Estimated by a model fitted to DFT

- 4H-silicon carbide in P63mc, hexagonal, silicon vacancy adjacent to substitutional tellurium on the silicon site: estimated HSE06 binding energy Eb for (Te_Si-V_Si)[+] formed from Te_Si[2+] + V_Si[-] (isolated defects minus complex) 1.67 eV
- HfO2 in Pca21, Ca on Hf's site next to interstitial Cr: ML-predicted HSE06 (remark: shallow levels aren't counted) (2-/3-) charge transition level above the VBM 5.33 eV